Machine-learning estimates, not calculations

- tetragonal TaRu(110) on orthorhombic Ag3Sn(001): ML-predicted r2SCAN+rVV10 separation work 2.93 J/m2
- P4/nmm TmOI(001) on Fm-3m CaSe(100): ML-predicted r2SCAN+rVV10 separation work 0.23 J/m2
- I41md NbAs(001) on I4/mmm In(110): ML-predicted r2SCAN+rVV10 separation work 3.38 J/m2
- Pm-3m NiAl(110) on P4/mmm CoPt(101): ML-predicted r2SCAN+rVV10 separation work 3.94 J/m2
- Ni(111)/SrF2(111) interface: ML-predicted r2SCAN+rVV10 (remark: this method failed a lab check: a work of adhesion's change between two substrates) ideal work of separation (W_sep) 0.55 J/m2
- orthorhombic Y3Ge5(010) on monoclinic ZnAs2(100): ML-predicted r2SCAN+rVV10 (remark: this method failed a lab check: work of separation) separation work 1.1 J/m2
- hexagonal MgB2(0001) on tetragonal Cu2ZnGeSe4(103): ML-predicted r2SCAN+rVV10 (remark: this method failed a lab check: work of separation) separation work 1.52 J/m2
- Zn(0001) on AlN(10−10) (wurtzite structure): ML-predicted r2SCAN+rVV10 (remark: this method failed its lab check) ideal work of separation (W_sep) 1.5 J/m2
- cubic PdAs2(110) on cubic YSe(100): ML-predicted r2SCAN+rVV10 separation work 1.56 J/m2
- trigonal Hf2N2S(01-11) on tetragonal Cu2CdGeTe4(110): ML-predicted r2SCAN+rVV10 separation work 0.71 J/m2
- cubic Ag(110) on orthorhombic YGe(001): ML-predicted r2SCAN+rVV10 separation work 1.96 J/m2
- tetragonal MoO2(001) on tetragonal Pt2Si(101): ML-predicted r2SCAN+rVV10 separation work 1.59 J/m2
- rhombohedral Ba3V2O8(0001) on monoclinic NiWO4(120): ML-predicted r2SCAN+rVV10 separation work 0.97 J/m2
- orthorhombic SnS(100) on trigonal Er2O2Se(0001): ML-predicted r2SCAN+rVV10 separation work 0.43 J/m2
- Fm-3m Au(100) on Fm-3m Pt(100): ML-predicted r2SCAN+rVV10 separation work 3.37 J/m2
- Fm-3m Ni(100) on I4/mmm Bi2O2Se(103): ML-predicted r2SCAN+rVV10 (remark: this method failed a lab check: work of separation) separation work 2.01 J/m2
- cubic VTc(100) on cubic Ag(111): ML-predicted r2SCAN+rVV10 separation work 2.89 J/m2
- tetragonal TaNi2(001) on cubic GaP(110): ML-predicted r2SCAN+rVV10 (remark: this method failed a lab check: work of separation) separation work 3.16 J/m2
- orthorhombic TiB(001) on cubic NdTe(100): ML-predicted r2SCAN+rVV10 separation work 2.13 J/m2
- tetragonal Ba2CaWO6(112) on cubic CsBr(110): ML-predicted r2SCAN+rVV10 separation work 0.71 J/m2
- F-43m CdS(110) on Pnma PbCl2(100): ML-predicted r2SCAN+rVV10 separation work 0.41 J/m2
- tetragonal Ta2Si(112) on trigonal PtSe2(0001): ML-predicted r2SCAN+rVV10 separation work 2.08 J/m2
- hexagonal NbAu2(10-11) on trigonal BeF2(10-10): ML-predicted r2SCAN+rVV10 (remark: this method failed a lab check: work of separation) separation work 1.04 J/m2
- Fm-3m NbC(100) on Fm-3m Ac(110): ML-predicted r2SCAN+rVV10 separation work 1.66 J/m2